Estimated by a model fitted to DFT

- C2/m TaAs2(20-1) on P4/mbm Nb3B2(111): ML-r2SCAN+rVV10 work of separation 3.76 J/m^2
- cubic YPd3 (100)/tetragonal SrS2 (112) stack: ML-r2SCAN+rVV10 (remark: this method failed a lab check: work of separation) work of separation 1.98 J/m^2
- perovskite CaSnO3 (010)/olivine-type Ca2GeO4 (010) stack: ML-r2SCAN+rVV10 work of separation 1.66 J/m^2
- hexagonal WB2 (0001)/AlB2-type ThNi2 (0001) stack: ML-r2SCAN+rVV10 work of separation 5.19 J/m^2